Estimates for ideal, clean interfaces

Task: estimate the ML-predicted r²SCAN+rVV10 result for cubic LaH₂ (111) on a CrB-type NiB (010) substrate.
Answer: interface separation energy 2.11 J/m^2

Q: What does ML-predicted r²SCAN+rVV10 give for cubic K₂SiF₆ (111) on a SiO₂ (101) (P4₁2₁2) substrate?
A: The interface separation energy is 1.25 J/m^2.

Task: estimate the ML-predicted r²SCAN+rVV10 result for hexagonal Ho (10-10) on a MgCu2-type YNi₂ (100) substrate.
Answer: interface separation energy 3.11 J/m^2

Task: estimate the ML-predicted r²SCAN+rVV10 result for pyrite-type PdAs₂ (110) on an orthorhombic Cu₂SnTe₃ (010) substrate.
Answer: interface separation energy 1.04 J/m^2